Rough figures, taken from calculations and perturbed at random

| Crystal | Space group | Case | Functional | Remark | Result |
|---|---|---|---|---|---|
| HfZrO4 | - | Ca interstitial in the +2 charge state, ordered ferroelectric | approximate r2SCAN | r2SCAN's barrier changed by +0.34 eV from the smaller supercell to the larger, so it may not be converged in the cell's size | activation energy for migration (along [1 0 0]) 2.02 eV |
| GeO2 | P42/mnm | Ag on interstitial sites [+2], rutile, unpaired electrons: 1 | approximate r2SCAN | - | energy barrier for diffusion (excluding formation) (along [0 0 1]) 0.32 eV |
| TiN | - | Sn_Ti-V_Ti pair, rock-salt | approximate r2SCAN | - | migration energy (in all three dimensions) 3.86 eV |
| bcc Mo | - | vacancy-mediated vanadium diffusion on the molybdenum sublattice | approximate DFT (r2SCAN) | - | E_mig for 3D diffusion 1.33 eV |
| TaN | - | Ti_Ta + V_Ta complex, WC-type | approximate r2SCAN | - | diffusion barrier (within the (0 0 1) plane) 3.7 eV |
| polar orthorhombic HfO2 | - | -1 state of the N_O-V_O pair | approximate HSE06 | The program warned of excitonic_instability at the lowest form or on the highest hop, so an electronic state may not be the lowest; At the highest saddle the closed shell isn't the lowest electronic state; If the spin changes on the way, to 2 unpaired electrons, the barrier in HSE06 could be as low as 3.03 eV | diffusion barrier (along [0 0 1]) 2.89 eV |
| LaAlO3 | - | Sn interstitial carrying total charge +4, rhombohedral | approximate r2SCAN | In r2SCAN a form with the displaced host atom further from the guest, or the host further rearranged, lies up to 0.5 eV below the lowest compact form | energy barrier for diffusion (excluding formation) (in all three dimensions) 2.48 eV |